* Ca2MgSi2O7 (dicalcium magnesium disilicate) (Pmm2): ML-r²SCAN r2SCAN gap without the coupling 5.13 eV
* Mg5CuO6 (C2/m): ML-r2SCAN+U hole density of states mass 10.0 m_e
* cubic lithium bromide (100) grown on trigonal calcium magnesium nitride (0001): ML-r2SCAN+rVV10 shortest distance across 2.05 Å
* CdZn2Se3 (Cc): ML-r2SCAN+rVV10 Debye temperature of the mean phonon frequency 277 K